Estimated by a model fitted to DFT

Crystal  Functional  Remark  Result
Fd-3m LiZn(111) on I-42d CuBSe2(110)  surrogate r2SCAN+rVV10  this method failed a lab check: work of separation  interface separation energy 0.82 J m⁻²
P-3m1 PtTe2(0001) on C2/c SrAl4O7(100)  surrogate r2SCAN+rVV10  this method failed a lab check: work of separation  interface separation energy 0.37 J m⁻²
P-3m1 CaI2(0001) on P4mm BaTiO3(110)  surrogate r2SCAN+rVV10  -  interface separation energy 0.27 J m⁻²
Zr (0001)/LiYF$_{4}$ (101) interface  surrogate r2SCAN+rVV10  this method failed a lab check: a work of adhesion's change between two substrates  work of interfacial separation per unit area 0.86 J m⁻²
TiN (001)/Al-terminated AlB$_{2}$ (0001) interface  surrogate r2SCAN+rVV10  this method has passed no lab check, and failed one on pairs that react  work of interfacial separation per unit area 1.6 J m⁻²
MgAu (110) [Pm$\bar{3}$m] grown on OsAl$_{2}$ (110) [I4/mmm]  surrogate r2SCAN+rVV10  this method failed a lab check: work of separation  interface separation energy 2.56 J m⁻²
BaPbO$_{3}$ (121) [Imma] grown on NiO (100) [Fm$\bar{3}$m]  surrogate r2SCAN+rVV10  -  interface separation energy 1.16 J m⁻²
CoGa (111) [Pm$\bar{3}$m] grown on Co$_{2}$MnGa (111) [Fm$\bar{3}$m]  surrogate r2SCAN+rVV10  -  interface separation energy 5.66 J m⁻²